Machine-learning estimates, not calculations

ML-estimated HSE06 run on monoclinic ZrO2 (space group P21/c), Sr at a Zr site beside I in place of one O atom (remark: shallow levels aren't counted) finished: (-1/-3) level measured from the valence band maximum = 4.98 eV
ML-HSE06 run on theta-Al2O3 (space group C2/m), substitutional Ti on the Al site and a single Te atom replacing O on neighbouring sites (remark: shallow levels aren't counted) finished: +2/+1 ionization level above the VBM = 1.12 eV
estimated HSE06 run on MgO (space group Fm-3m), nearest-neighbor pair of substitutional S on the O sublattice and a P_O substitution (remark: shallow levels aren't counted) finished: ε(+3/+1) measured down from the conduction band edge = 5.18 eV
ML-predicted r2SCAN run on SiC (space group F-43m), Cr(i)(+3), 3C finished: rate-limiting migration barrier = 3.2 eV
ML-predicted HSE06 run on zinc-blende GaP (space group F-43m), Zn_Ga substitutional defect next to the Zn_Ga substitutional defect finished: binding energy of the pair in charge state -2 = -0.35 eV
surrogate HSE06 run on wurtzite GaN, single Cu interstitial immediately neighbouring the Ba-on-Ga substitution finished: binding energy for all-neutral constituents = 3.1 eV
surrogate HSE06 run on monoclinic HfO2 (space group P21/c), nearest-neighbor pair of a Hf_i interstitial and Li substituting for Hf finished: fixed-charge binding energy (q = +3) = 2.87 eV
surrogate HSE06 run on tungstenite (WS2) (space group P63/mmc), substitutional F on the S site directly beside Mg on the W sublattice finished: binding energy associated with F_S(0) + Mg_W(-2) → F_S–Mg_W(-2) = 2.18 eV
estimated HSE06 run on diamond-cubic Ge (space group Fd-3m), Si on Ge's site next to interstitial Cl (remark: shallow levels aren't counted) finished: location of ε(+1/0) above the valence band edge = 0.7 eV
estimated r2SCAN run on CoSi2 (space group Fm-3m), tantalum hopping via vacancies, fluorite-type, on Si's site, paired with a vacancy of Si finished: diffusion barrier = 2.15 eV
estimated HSE06 run on InGaZnO4 (space group P2/m), Y occupying one Ga site directly beside Na at a site normally held by Zn, an ordered alloy finished: binding energy (positive if they attract) (Fermi level at mid-gap) = 0.04 eV
ML-HSE06 run on C (space group Fd-3m), nearest-neighbour pair of La substituting for C and the Be_C substitutional defect finished: binding energy, neutral complex from neutral partners = 6.63 eV
surrogate HSE06 run on diamond cubic Si (space group Fd-3m), Mg on the Si sublattice and Sb at a site normally held by Si side by side finished: binding energy of the complex formed via Mg_Si(0) + Sb_Si(+1) → Mg_Si–Sb_Si(+1) = 0.68 eV
ML-estimated r2SCAN run on rutile SnO2, Cu_Sn bound to a nearest-neighbour Sn vacancy in the -6 charge state finished: energy barrier for diffusion (excluding formation) = 1.89 eV
estimated HSE06 run on hexagonal La2O3, Al on La's site next to interstitial F (remark: shallow levels aren't counted) finished: transition level for 0/-1 relative to the VBM = 1.06 eV
ML-HSE06 run on wurtzite ZnO, N on O's site next to interstitial Na (remark: shallow levels aren't counted) finished: ε(+1/0) measured down from the conduction band edge = 1.7 eV
ML-predicted r2SCAN run on ZnS (space group F-43m), -1 state of Ga_S with a neighbouring V_S, zinc-blende finished: kinetic barrier to long-range diffusion = 2.44 eV
ML-estimated HSE06 run on C-type Sc2O3, first-neighbour pair formed by C at a site normally held by O and C occupying one O site finished: binding energy with pair and constituents neutral = 4.63 eV
ML-HSE06 run on rutile GeO2, Ga(i), q = +3 finished: migration energy = 0.3 eV
ML-estimated HSE06 run on BAs (space group F-43m), Hf_B with a neighbouring V_B carrying total charge 0, zinc-blende finished: migration barrier = 4.23 eV
ML-estimated HSE06 run on h-BN (space group P63/mmc), substitutional Mg on the B site and Zn substituting for B side by side finished: charge-conserving binding energy for Mg_B(-1) + Zn_B(-1) → Mg_B–Zn_B(-2) = -0.96 eV
ML-estimated HSE06 run on α-quartz SiO2, substitutional N on the O site adjacent to a single Si interstitial finished: binding energy (attraction positive) for N_O(-1) + Si_i(0) → N_O–Si_i(-1) = 1.17 eV
ML-HSE06 run on CuAu-I ordered InGaAs2 (space group P-4m2), N atom occupying an As site paired with Sn on the In site, an ordered alloy (remark: shallow levels aren't counted) finished: ε(+1/-1) above the valence band maximum = 0.55 eV
ML-estimated HSE06 run on bulk 2H-WSe2, complex of substitutional Zn on the W sublattice and a Be interstitial finished: pair binding energy for a Fermi level at the conduction band's bottom = 2.47 eV